K2NaAu2 (Immm) by ML-PBEsol -> B_0 21.3 GPa
La2Sr2O2Te3 (No. 12) by ML-HSE06 -> estimated band gap 2.28 eV
SrMg9Pt2 (I41/amd) by ML-r2SCAN -> plasma frequency ω_p 3.40 eV
C14H14N4O4Zn (Cc) by ML-r2SCAN+rVV10 -> B_0 17.5 GPa
LaIn0.25Lu0.75O3/AgNbO3 heterojunction, (001) orientation, at the in-plane lattice constant of K0.5Ag0.5SbO3 by an ML model of a dielectric-dependent hybrid+SOC (remark: this method failed a lab check) -> ΔE_v (LaIn0.25Lu0.75O3 relative to AgNbO3) -0.30 eV
Co2CuIrZn4 (R-3m), neutral Ir vacancy, Ir-rich by ML-r2SCAN -> ΔE_f 0.80 eV
Sr3TiZn12Cu6 (P4/mmm) by ML-r2SCAN -> shear modulus of elasticity 29.5 GPa
calcium carbide (No. 12), calcium-site vacancy, in the growth that favours it most by ML-r2SCAN with HSE06 band edges (remark: further charges may be stable) -> ΔH_f (E_F = E_VBM + E_g/2) 3.65 eV